{"formula": "amorphous La57Si43 oxide", "xc": "ML-r²SCAN", "remark": "a learned potential made the glass", "static relative permittivity": 15.8}
{"formula": "amorphous Pd56La26Al18 oxide", "xc": "ML-r²SCAN", "remark": "a learned potential made the glass", "static relative permittivity": 16.2}
{"formula": "a-La–Al–Ti–O (18 at.% La, 16.8 at.% Al, 4.3 at.% Ti and 60.9 at.% O)", "xc": "ML-r²SCAN", "remark": "a learned potential made the glass", "static relative permittivity": 17.6}
{"formula": "amorphous Bi29Si24Se47", "xc": "ML-r²SCAN", "remark": "a learned potential made the glass", "static relative permittivity": 14.5}
{"formula": "a-Si–La–W–O (17.6 at.% Si, 13.8 at.% La, 3.1 at.% W and 65.4 at.% O)", "xc": "ML-r²SCAN", "remark": "a learned potential made the glass", "static relative permittivity": 12.0}
{"formula": "amorphous In54Ag19Al17Cu10 oxide", "xc": "ML-r²SCAN", "remark": "a learned potential made the glass", "static relative permittivity": 15.0}
{"formula": "a-In–W–Si–O (21.5 at.% In, 8.2 at.% W, 4.4 at.% Si and 65.8 at.% O)", "xc": "ML-r²SCAN", "remark": "a learned potential made the glass", "static relative permittivity": 13.7}
{"formula": "a-Si–Sc–Al–O–N (24.5 at.% Si, 7.2 at.% Sc, 4.3 at.% Al, 59.5 at.% O and 4.5 at.% N)", "xc": "ML-r²SCAN", "remark": "a learned potential made the glass", "static relative permittivity": 6.60}
{"formula": "amorphous Fe17W11Te63Se9", "xc": "ML-r²SCAN", "remark": "a learned potential made the glass", "static relative permittivity": 22.4}
{"formula": "a-Hf–Sr–Si–Zr–O (14.7 at.% Hf, 9.9 at.% Sr, 7.3 at.% Si, 4.8 at.% Zr and 63.4 at.% O)", "xc": "ML-r²SCAN", "remark": "a learned potential made the glass", "static relative permittivity": 13.8}
{"formula": "a-Sc–Hf–La–O (15.9 at.% Sc, 15.5 at.% Hf, 5.5 at.% La and 63.1 at.% O)", "xc": "ML-r²SCAN", "remark": "a learned potential made the glass", "static relative permittivity": 20.9}
{"formula": "a-Sn–In–Ga–O (24.3 at.% Sn, 6.7 at.% In, 4.2 at.% Ga and 64.9 at.% O)", "xc": "ML-r²SCAN", "remark": "a learned potential made the glass", "static relative permittivity": 14.6}